Learned estimates of DFT results for real and hypothetical materials (not first-principles results)

With an ML model of a dielectric-dependent hybrid + spin-orbit coupling, we obtain for the LaAlxIn1−xO3 (x = 0.75)/BaxSr1−xTiO3 (x = 0.5) interface, strained to Ba0.5Sr0.5HfO3 (001) (remark: this method failed a lab check) an electron barrier from the first layer into the second of -2.44 eV.
With an ML model of a dielectric-dependent hybrid + spin-orbit coupling, we obtain for β-Al1.25In0.25Ga0.5O3/β-Al1.25Ga0.75O3 on β-Al1.25Ga0.75O3(010) (remark: this method failed a lab check) an electron barrier from the first layer into the second of 0.67 eV.
With an ML model of a dielectric-dependent hybrid + spin-orbit coupling, we obtain for the β-Al1.25In0.25Ga0.5O3/β-Al0.75In0.5Ga0.75O3 interface, strained to β-Al1.25In0.25Ga0.5O3 (010) (remark: this method failed a lab check) an electron barrier from the first layer into the second of -0.84 eV.
Calculations on β-Al0.75In0.25GaO3/β-Al1.5In0.5O3 on β-Al0.5In0.25Ga1.25O3(010) with an ML model of a dielectric-dependent hybrid + spin-orbit coupling (remark: this method failed a lab check) yield an electron barrier from the first layer into the second of 0.30 eV.
Calculations on the SrSnxTi1−xO3 (x = 0.25)/KTaO3 interface, strained to LaBiO3 (001) with an ML model of a dielectric-dependent hybrid + spin-orbit coupling (remark: this method failed a lab check) yield an electron barrier from the first layer into the second of -0.08 eV.
Calculations on BaTiO3/SrZr0.25Ti0.75O3 on NdScO3(001) with an ML model of a dielectric-dependent hybrid + spin-orbit coupling (remark: this method failed a lab check) yield an electron barrier from the first layer into the second of 0.16 eV.
Calculations on the NaTaO3/LaxY1−xScO3 (x = 0.5) interface, strained to SrSnO3 (001) with an ML model of a dielectric-dependent hybrid + spin-orbit coupling (remark: this method failed a lab check) yield an electron barrier from the first layer into the second of 2.23 eV.
With an ML model of a dielectric-dependent hybrid + spin-orbit coupling, we obtain for β-Lu2Se3/β-Al1.25Ga0.75O3 on β-Al0.5In0.25Ga1.25O3(−201) (remark: this method failed a lab check) an electron barrier from the first layer into the second of 0.77 eV.
Calculations on the SrSnO3/CaZrO3 interface, strained to Ba0.5Sr0.5HfO3 (001) with an ML model of a dielectric-dependent hybrid + spin-orbit coupling (remark: this method failed a lab check) yield an electron barrier from the first layer into the second of 2.16 eV.
With an ML model of a dielectric-dependent hybrid + spin-orbit coupling, we obtain for the β-AlInxGa1−xO3 (x = 0.25)/β-AlInxGa1−xO3 (x = 0.5) interface, strained to β-AlGaO3 (−201) (remark: this method failed a lab check) an electron barrier from the first layer into the second of -0.40 eV.
With an ML model of a dielectric-dependent hybrid + spin-orbit coupling, we obtain for the β-(AlxGa1−x)2O3 (x = 0.25)/β-Al1.25In0.25Ga0.5O3 interface, strained to β-In1.5Ga0.5O3 (010) (remark: this method failed a lab check) an electron barrier from the first layer into the second of 0.33 eV.
With an ML model of a dielectric-dependent hybrid + spin-orbit coupling, we obtain for the PbTiO3/BaxPb1−xTiO3 (x = 0.5) interface, strained to BaGeO3 (001) (remark: this method failed a lab check) an electron barrier from the first layer into the second of -0.12 eV.